Estimated by a model fitted to DFT

surrogate HSE06 gives the As_Hf-Si_O complex in monoclinic HfO2 an energy gain upon As_Hf(-1) + Si_O(0) → As_Hf–Si_O(-1) of 2.89 eV.

ML-HSE06 predicts that the In-on-Si substitution and one S atom in place of a host C atom on neighbouring sites in beta-SiC has a neutral-state association energy of 3.1 eV.

ML-HSE06 gives one Sn atom in place of a host Si atom next to the Fe_i defect in β-Si3N4 a binding energy for all-neutral constituents of 0.43 eV.

surrogate HSE06 gives an O atom occupying a S site paired with a Te_S substitution in zinc-blende ZnS a complex binding energy for total charge +2 of 0.36 eV.

estimated HSE06 gives the Cr interstitial paired with one C atom in place of a host O atom at nearest-neighbour distance in HfZrO4 [Pc] (an ordered alloy) a binding energy (positive if they attract) (C_O(-2) + Cr_i(0) → C_O–Cr_i(-2)) of 0.83 eV.

estimated HSE06 predicts that Ca on Ce's site next to I on O's site in ceria (CeO2) [Fm-3m] has a binding energy of the pair in charge state +3 of 1.84 eV.

surrogate HSE06 predicts that C on Te's site next to interstitial Li in ZnTe [F-43m] has a binding energy for E_F pinned at the conduction band's bottom of 0.9 eV.

surrogate HSE06 predicts that the Y_Hf substitutional defect with one Sr atom in place of a host Si atom as its nearest neighbour in HfSiO4 [I41/amd] has a binding energy for E_F pinned at the valence band's top of 0.51 eV.

surrogate HSE06 predicts that one Ge atom in place of a host C atom adjacent to an interstitial K atom in diamond has a Fermi-level-dependent binding energy at mid-gap of -0.18 eV.

ML-estimated HSE06 gives the Ga_Zn-P_Zn complex in InGaZnO4 [P2/m] (an ordered alloy) a binding energy (attraction positive) for Ga_Zn(+1) + P_Zn(+3) → Ga_Zn–P_Zn(+4) of -0.93 eV.

estimated HSE06 predicts that a nearest-neighbor pair of Te in place of one N atom and Hf on the Ga site in wurtzite GaN has a binding energy (positive if they attract) (Hf_Ga(+1) + Te_N(+1) → Hf_Ga–Te_N(+2)) of -0.57 eV.

ML-HSE06 gives interstitial N beside Sc in place of one Si atom in α-quartz SiO2 a fixed-charge binding energy for Sc_Si(-1) + N_i(+1) → Sc_Si–N_i(0) of 1.89 eV.

estimated HSE06 gives a complex of the O vacancy and Be substituting for Al at nearest-neighbour separation in α-Al2O3 a pair binding energy (Be_Al(-1) + v_O(0) → Be_Al–v_O(-1)) of 0.14 eV.

surrogate HSE06 predicts that the Mn_Sn-Zn_Sn pair in rutile SnO2 has a neutral binding energy of 1.44 eV.

estimated HSE06 gives a single Li interstitial immediately neighbouring the As_Ga substitutional defect in zinc-blende GaAs a binding energy (positive if they attract) (As_Ga(0) + Li_i(+1) + 2 e⁻ → As_Ga–Li_i(-1)) of 0.37 eV.

surrogate HSE06 gives the 1NN complex of Ca at a site normally held by In with interstitial H in zinc-blende InP a reaction energy gain for Ca_In(-1) + H_i(+1) → Ca_In–H_i(0) of 0.75 eV.